Output of a DFT surrogate for real and hypothetical materials (not calculations)

Sr2AlSn (Fm-3m, no. 225) | ML-r²SCAN | interband ε2 (0.5 eV): 14.8
LaCu4AsN2 (P4/nmm) | ML-r²SCAN | interband ε2 (0.5 eV): 22.2
Sc2RuGeSi (C2/m, no. 12) | ML-r²SCAN | interband ε2 (0.5 eV): 42.5
LaSr2CaPt (P4/mmm) | ML-r²SCAN | interband ε2 (0.5 eV): 51
Ca2BeIn (Fm-3m, no. 225) | ML-r²SCAN | interband ε2 (0.5 eV): 35.0
InGa10Mo3Pt6 (P-3m1, no. 164) | ML-r²SCAN | interband ε2 (0.5 eV): 41.4
Ba2Mg3Ag2 (C2/m, no. 12) | ML-r²SCAN | interband ε2 (0.5 eV): 74
Mg2In9Bi (P4/mmm, no. 123) | ML-r²SCAN | interband ε2 (0.5 eV): 222
ZrZnBAu (Fm-3m, no. 225) | ML-r²SCAN | interband ε2 (0.5 eV): 52
Ba2NiSbN (P4/mmm) | ML-r²SCAN+rVV10 | interband ε2 (0.5 eV): 3.72
Sr2Pd3Si4Ge (P-4m2, no. 115) | ML-r²SCAN | interband ε2 (0.5 eV): 76
CuAg2RhS6 (F-43m) | ML-r²SCAN | interband ε2 (0.5 eV): 43.0